{"formula": "Ca3SiO(001) [Pnma] with a K2O(110) [Fm-3m] overlayer", "xc": "ML-r2SCAN+rVV10 with HSE06 band edges", "VBO (K2O relative to Ca3SiO) [eV]": -2.99}
{"formula": "ZnAl2Te4(001) [I-4] with a MoS2(0001) [R3m] overlayer, lattice match 3", "xc": "ML-r2SCAN+rVV10 with HSE06 band edges", "VBO (MoS2 relative to ZnAl2Te4) [eV]": -0.46}
{"formula": "SrGa2O4", "sg": "#14", "case": "Si replacing O", "xc": "ML-r2SCAN with HSE06 band edges", "remark": "further charges may be stable", "E(0/+) - E_VBM [eV]": 3.46}
{"formula": "CdSn2TeO8", "sg": "#65", "xc": "ML-r2SCAN+U", "bulk modulus [GPa]": 180}
{"formula": "Ba7Nb(BO3)6", "sg": "R-3", "case": "(3-1-21) surface", "xc": "ML-r²SCAN", "valence band maximum below the vacuum level [eV]": 2.12}
{"formula": "Ru(11-20)/ML MoSSe (Se side down) contact", "xc": "ML-r2SCAN+rVV10", "unrelaxed separation energy per unit area [J/m²]": 1.75}
{"formula": "Os(0001) bonded to rock salt-type ScN(001)", "xc": "ML-r2SCAN+rVV10 with HSE06 band edges", "electron Schottky barrier [eV]": -0.05}
{"formula": "ZnS0.0625Se0.8125Te0.125/In0.25Ga0.75As0.3125P0.6875 on GaAs(001)", "xc": "ML-HSE06 + SOC", "remark": "this method failed a lab check", "VBO (ZnS0.0625Se0.8125Te0.125 relative to In0.25Ga0.75As0.3125P0.6875) [eV]": -0.38}
{"formula": "La2O2Te", "sg": "#139", "case": "Zr replacing La", "xc": "ML-r2SCAN with HSE06 band edges", "remark": "further charges may be stable", "E(0/+) - E_VBM [eV]": 1.88}
{"formula": "SnO2-HfO2-Ga2O3 glass (molar ratio 76:19.8:4.2)", "xc": "ML-r2SCAN+rVV10", "remark": "a learned potential made the glass", "Young's modulus (Y) [GPa]": 133}
{"formula": "interface of In0.3125Al0.3125Ga0.375As0.3125Sb0.6875 with In0.875Al0.0625Ga0.0625As, strained to InP (001)", "xc": "ML-HSE06 + SOC", "remark": "this method failed a lab check", "VBO (In0.3125Al0.3125Ga0.375As0.3125Sb0.6875 relative to In0.875Al0.0625Ga0.0625As) [eV]": 0.52}
{"formula": "NpMn2Si2", "sg": "#139", "case": "(0 0 1) slab", "xc": "ML-r²SCAN", "surface energy σ [J/m²]": 1.81}
{"formula": "Fe7Pt", "sg": "#229", "case": "(1 1 0) slab", "xc": "ML-r²SCAN", "surface energy σ [J/m²]": 2.40}
{"formula": "interface of BiScO3 with PbHfO3, strained to K0.5Ag0.5Ta0.25Sb0.75O3 (001)", "xc": "an ML model of a dielectric-dependent hybrid + SOC", "remark": "this method failed a lab check", "CBO (PbHfO3 relative to BiScO3) [eV]": -0.46}
{"formula": "OCoGe2", "sg": "#63", "xc": "ML-r²SCAN", "shear modulus μ [GPa]": 45.7}
{"formula": "interface of In0.75Al0.25As0.3125P0.125Sb0.5625 with ZnMgTe (Zn content 68.75%), strained to CdTe (001)", "xc": "ML-HSE06 + SOC", "remark": "this method failed a lab check", "CBO (Zn0.6875Mg0.3125Te relative to In0.75Al0.25As0.3125P0.125Sb0.5625) [eV]": 0.98}
{"formula": "Na3ErCl6", "sg": "R3", "case": "(01-12) surface", "xc": "ML-r2SCAN+rVV10", "remark": "4f levels left out", "valence band maximum below the vacuum level [eV]": 7.53}
{"formula": "Si0.51Sc0.26Ta0.23O1.65N0.22 glass", "xc": "ML-r²SCAN", "remark": "a learned potential made the glass", "predicted Eg including tail states [eV]": 3.31}
{"formula": "CoAl3B8", "sg": "#191", "xc": "ML-r²SCAN", "shear modulus μ [GPa]": 121}
{"formula": "Y3Mn3BeCrO13", "sg": "#2", "xc": "ML-HSE", "predicted electronic band gap [eV]": 1.90}
{"formula": "Cu(001) bonded to ZrO2(001) (baddeleyite type)", "xc": "ML-r2SCAN+rVV10", "remark": "this method failed a lab check", "ideal work of separation (W_sep) [J/m²]": 1.20}
{"formula": "Si0.56Al0.25Y0.19O0.38N0.93 glass", "xc": "ML-r²SCAN", "remark": "a learned potential made the glass", "static relative permittivity": 11.2}
{"formula": "Ca3(BH4)3(BO3)", "sg": "#36", "xc": "ML-r2SCAN, quasi-harmonic to first order", "r²SCAN orientation-averaged coefficient of linear thermal expansion at room temperature [ppm/K]": 18.0}
{"formula": "IrO2(110)/ML SnO contact", "xc": "ML-r2SCAN+rVV10", "unrelaxed separation energy per unit area [J/m²]": 2.11}